A fitted model's guesses for materials that may not exist (not simulated directly).

HfPt9Sb2 in P4/mmm by ML-r²SCAN → longitudinal sound speed 3.8 km/s
WCuMgO2F5 in P-1 by ML-r2SCAN+U → longitudinal sound speed 3.9 km/s
Na2CaSi5O12 in P2/c by ML-r²SCAN → longitudinal sound speed 7.2 km/s
ordered Ta0.5Nb0.5V2 in C2/m by ML-r²SCAN → longitudinal sound speed 5.1 km/s
Nb3MnTe6 in P6322 by ML-r²SCAN → longitudinal sound speed 3.8 km/s
AuAgNi in P4/nmm by ML-r²SCAN → longitudinal sound speed 3.8 km/s
ZrTa2 in P-3m1 by ML-r²SCAN → longitudinal sound speed 4.0 km/s
Fe2Mn3O7 in P-1 by ML-r2SCAN+U → longitudinal sound speed 6.9 km/s